A fitted model's guesses for materials that may not exist (not first-principles results).

stack of two PdSe2I monolayers by ML-r²SCAN+rVV10 (remark: this method failed a lab check) → work of separation 0.347 J/m²
Rb2NiFe(CN)6 (Fm-3m, cubic) by ML-r²SCAN and HSE06 → static dielectric constant 6.32